{"compound": "ZrF4", "space_group": "P21/c, no. 14", "system": "Nb incorporated on the Zr sublattice (Nb_{Zr})", "method": "ML-DFT-HSE06", "remark": "further charges may be stable", "ε(+/0) − E_v [eV]": 5.1}
{"compound": "amorphous Ta0.89Ba0.11O2.34", "method": "ML-r2SCAN+rVV10", "remark": "a learned potential made the glass", "Young's modulus [GPa]": 83}
{"compound": "Ba2Cr3Te2S3", "space_group": "R3, no. 146", "method": "ML-r2SCAN+rVV10", "shear modulus G [GPa]": 20}
{"compound": "ZnCrSbSe3S", "space_group": "Cmcm", "method": "ML-r2SCAN+rVV10", "predicted band gap [eV]": 0.7}
{"compound": "amorphous Lu2O3/ML MoS2 interface", "method": "ML-r2SCAN with hybrid band edges", "remark": "a learned potential made the glass; this method failed a lab check", "conduction-edge offset (Lu2O3 relative to MoS2) [eV]": 3.2}
{"compound": "MnIn6", "space_group": "Cmcm, no. 63", "system": "(1 1 1)-oriented surface", "method": "ML-DFT-r2SCAN", "E_surf [J/m^2]": 0.5}
{"compound": "Rb2B3C22", "space_group": "Cmmm, no. 65", "method": "ML-DFT-r2SCAN", "predicted band gap [eV]": 0.0}
{"compound": "amorphous Sn0.68W0.23Ge0.09O2.23", "method": "ML-r2SCAN+rVV10", "remark": "a learned potential made the glass", "density [g/cm3]": 6.3}
{"compound": "Sc2InSn3", "space_group": "I41/amd, no. 141", "system": "(1 1 0)-oriented surface", "method": "ML-RPBE", "ΔE_S (RPBE) [eV]": -1.8}
{"compound": "DyCdHgH3O5", "space_group": "P63/m, no. 176", "method": "ML-DFT-r2SCAN", "effective mass of a hole (m*_h) [m0]": 2.2}
{"compound": "Li8Ti3MoTe8", "space_group": "P-3m1", "method": "ML-DFT-r2SCAN", "shear modulus G [GPa]": 24}
{"compound": "ScCuGa5", "space_group": "P4/mmm, no. 123", "method": "ML-DFT-r2SCAN", "formation energy from the elements [eV per atom]": -0.3}